| Crystal | Theory | Remark | Result |
|---|---|---|---|
| R-3m Bi(01-12) on Pbam PbZrO3(001) | ML-r2SCAN+rVV10 with HSE06 band edges | this method failed a lab check | Schottky barrier Φn 1.54 eV |
| Sc5Sn3–c-BN(110) interface | ML-DFT (r2SCAN) | - | interfacial energy 2.25 J/m^2 |